compound	space group	case	theory	result
Y3Te3MoH4C2N4	P21/c	-	ML-r2SCAN+rVV10	shear modulus 19.5 GPa
Zn6LiBa4P7	P-1	(11-1) surface, from the bulk band edges	ML-hybrid DFT (HSE06)	ionization potential 3.67 eV